Neural-network predictions for real and hypothetical materials (not calculations)

ML-r²SCAN predicts that a dilute Co solute in Rh (space group Fm-3m) has a solution enthalpy referenced to the pure solute element of 0.16 eV.